SrLa2Ga2O7 (space group I4/mmm), (100) surface, from the bulk band edges / ML-r²SCAN / E_vac − E_VBM: 4.81 eV
RbNiO2(O2) (space group P-1), (11-3) surface, from the bulk band edges / ML-r2SCAN+U / E_vac − E_VBM: 5.31 eV
Be5V3O12F(21-30) surface (space group P63/m, No. 176), from the bulk band edges / ML-r²SCAN / E_vac − E_VBM: 8.94 eV
Cs2ZnO2 (space group I4/mmm), (101) surface, from the bulk band edges / ML-r2SCAN+rVV10 / E_vac − E_VBM: 2.76 eV
CuFeO2F (space group P4/nmm), (001) surface, from the bulk band edges / ML-r2SCAN+U / E_vac − E_VBM: 6.53 eV
GeSi26C27 (space group F-43m), (110) surface, from the bulk band edges / ML-r²SCAN / E_vac − E_VBM: 6.13 eV
K2Li2SiO4(010) surface (space group P-1, No. 2), from the bulk band edges / ML-r²SCAN / E_vac − E_VBM: 3.62 eV
dysprosium oxysulfide(01-13) surface (space group P-3m1, No. 164), from the bulk band edges / ML-HSE (remark: 4f levels left out) / E_vac − E_VBM: 6.09 eV
Na2Pb2S3 (space group R-3m), (01-18) surface, from the bulk band edges / ML-HSE / E_vac − E_VBM: 4.52 eV
Zn3(AlO3)2(01-12) surface (space group R-3c, No. 167), from the bulk band edges / ML-HSE / E_vac − E_VBM: 7.13 eV
lutetium(III) phosphate(101) surface (space group I41/amd, No. 141), from the bulk band edges / ML-HSE / E_vac − E_VBM: 6.65 eV
silicon ditelluride(02-21) surface (space group R3, No. 146), from the bulk band edges / ML-HSE / E_vac − E_VBM: 5.83 eV
Rb2TlNi2F7(1-10) surface (space group P-1, No. 2), from the bulk band edges / ML-r2SCAN+U / E_vac − E_VBM: 5.94 eV
ErInS3(12-1) surface (space group P21/m, No. 11), from the bulk band edges / ML-r2SCAN+rVV10 (remark: 4f levels left out) / E_vac − E_VBM: 6.54 eV
Pb16Zr12Ti3OsO48(001) surface (space group P1, No. 1), from the bulk band edges / ML-HSE / E_vac − E_VBM: 4.37 eV
ordered Hg0.5Mg0.5O(11-20) surface (space group R-3m, No. 166), from the bulk band edges / ML-r²SCAN / E_vac − E_VBM: 5.83 eV
NiSn(SO4)2(010) surface (space group C2/m, No. 12), from the bulk band edges / ML-HSE / E_vac − E_VBM: 8.30 eV
SrGa(BO3)F2 (space group P63/m), (10-12) surface, from the bulk band edges / ML-r²SCAN / E_vac − E_VBM: 8.19 eV
Li2Tl2GeS4 (space group C222), (110) surface, from the bulk band edges / ML-HSE / E_vac − E_VBM: 5.33 eV
Cs2NpTa3O12(0001) surface (space group R-3m, No. 166), from the bulk band edges / ML-r²SCAN / E_vac − E_VBM: 5.37 eV
La2Ni3Pt2C12O19(100) surface (space group Fd-3m, No. 227), from the bulk band edges / ML-r²SCAN / E_vac − E_VBM: 6.05 eV
AgScS2(001) surface (space group I41/amd, No. 141), from the bulk band edges / ML-HSE / E_vac − E_VBM: 5.31 eV
MgNbF6(100) surface (space group C2/m, No. 12), from the bulk band edges / ML-r²SCAN / E_vac − E_VBM: 4.97 eV
NaBeVO4(101) surface (space group I-4, No. 82), from the bulk band edges / ML-r²SCAN / E_vac − E_VBM: 7.26 eV
C8H4N8(011) surface (space group P21, No. 4), from the bulk band edges / ML-r2SCAN+rVV10 / E_vac − E_VBM: 6.96 eV
AlGaSbAsSe8 (space group P212121), (112) surface, from the bulk band edges / ML-HSE / E_vac − E_VBM: 6.14 eV
BiCuTiO4(110) surface (space group Cmme, No. 67), from the bulk band edges / ML-r²SCAN / E_vac − E_VBM: 4.53 eV
InBV2O8(100) surface (space group C2/m, No. 12), from the bulk band edges / ML-HSE / E_vac − E_VBM: 9.89 eV
VMoO5F (space group P-1), (100) surface, from the bulk band edges / ML-r2SCAN+U / E_vac − E_VBM: 8.82 eV
Nd2Be2GeO7 (space group P-421m), (101) surface, from the bulk band edges / ML-HSE (remark: 4f levels left out) / E_vac − E_VBM: 7.32 eV
Ba2Cr(PO4)2 (space group C2/m), (001) surface, from the bulk band edges / ML-HSE / E_vac − E_VBM: 4.49 eV
ThO2 (space group Pnma), (011) surface, from the bulk band edges / ML-r2SCAN+rVV10 / E_vac − E_VBM: 5.95 eV